Predictions of a model fitted to DFT for materials that may not exist (not first-principles results):

We ran ML-DFT (r2SCAN) on the scandium aluminum indium antimonide Sc2Al2InSb in I-42d (remark: without LO-TO splitting) and found that its highest optical phonon frequency at Γ is 319 cm-1.
When Li4(BH4)(NH2)3 in I213 is calculated with ML-DFT (r2SCAN) (remark: without LO-TO splitting), the highest optical phonon frequency at Γ is 3490 cm-1.
We ran ML-DFT (r2SCAN) on the W-Nb compound W3Nb in P4/mmm (remark: without LO-TO splitting) and found that its highest optical phonon frequency at Γ is 236 cm-1.
We ran ML-r2SCAN+U on the tantalum vanadium oxide Ta2VO7 in Pnna (remark: without LO-TO splitting) and found that its highest optical phonon frequency at Γ is 955 cm-1.
When Lu2HfSeO7 in P-1 is calculated with ML-DFT (r2SCAN) (remark: without LO-TO splitting), the highest optical phonon frequency at Γ is 803 cm-1.
When the sodium scandium indium selenide Na2ScInSe4 in P2/m is calculated with ML-r2SCAN+rVV10 (remark: without LO-TO splitting), the highest optical phonon frequency at Γ is 256 cm-1.
We ran ML-r2SCAN+U on SrGdFeSnO6 in Fd-3m (remark: without LO-TO splitting) and found that its highest optical phonon frequency at Γ is 732 cm-1.
When the barium europium bismuth oxide Ba2EuBiO6 in R-3 is calculated with ML-DFT (r2SCAN) (remark: without LO-TO splitting), the highest optical phonon frequency at Γ is 656 cm-1.